Please note that all values here are machine-learned estimates of the indicated method's results, not actual calculations or measurements. Some random noise has been added.

In the case of O at a substitutional site paired with Y at a substitutional site (O_C–Y_C) in C (Fd-3m), the pair binding energy for neutral pair from neutral constituents (positive if bound) from ML-predicted hybrid DFT (HSE06) is 6.88 eV.
Note that the ML-predicted hybrid DFT (HSE06) pairing energy (isolated neutral defects minus neutral pair, positive if bound) for the 1NN complex of Mn occupying one W site with an adsorbed Cl atom in monolayer WS2 is 1.5 eV.
For reference, the ML-predicted hybrid DFT (HSE06) E_bind (> 0 is attractive) for neutral defects for Sb on O's site next to interstitial Ag in theta-Al2O3 (C2/m) is 2.7 eV.
Turning to Co at a site normally held by Te adjacent to a single Cu adatom in monolayer MoTe2, the ML-predicted hybrid DFT (HSE06) neutral-state binding energy amounts to 1.9 eV.
